ML estimates for materials that may not exist.

Q: What does ML-r2SCAN+U shifted to the HSE06 gap give for K2MnCl2F2 (Fdd2, no. 43)?
A: The direct absorption at 589 nm is 0.0 per μm.

Q: What does ML-r2SCAN shifted to the HSE06 gap give for magnesium zirconium tin oxide (Mg2ZrSnO6) (R3, no. 146)?
A: The direct absorption at 589 nm is 0.0 per μm.

Task: estimate the ML-r2SCAN+U shifted to the HSE06 gap result for Gd3(AlO3)2Cl3 (Pna21, no. 33).
Answer: direct absorption at 589 nm 0.0 per μm

Task: estimate the ML-r2SCAN shifted to the HSE06 gap result for CaSnSi4O10 (P4/ncc, no. 130).
Answer: direct absorption at 589 nm 0.0 per μm